Compound & Space group & Functional & Mean linear thermal expansion at 300 K [ppm/K] \\
\hline
Au2Mn & R3m & ML-r2SCAN+rVV10 & 14.7 \\